Machine-learning estimates (not simulated directly)

Na3In3TiO8 [R-3m] / ML-r2SCAN meta-GGA / electron effective mass 0.50 m_e
C8H7NS [P21] / ML-r2SCAN meta-GGA / electron effective mass 4.7 m_e
Al6H8C5N10O7 [P21/c] / ML-r2SCAN+rVV10 / electron effective mass 3.5 m_e
Cs4P2Se6·6H2O [P21/c] / ML-r2SCAN meta-GGA / electron effective mass 1.00 m_e